Learned estimates of DFT results for real and hypothetical materials:

compound, symmetry, functional, remark, highest Γ-point phonon frequency [cm-1]
Ba2Ag(PO4)2, Pmn2_1, ML-r2SCAN, without LO-TO splitting, 1119